Neural-network predictions for possibly hypothetical materials (not calculations)

We ran ML-r²SCAN+rVV10 on cubic boron arsenide (110)/tetragonal cobalt(II) fluoride (110) and found that its interface dipole Δ is -0.19 eV.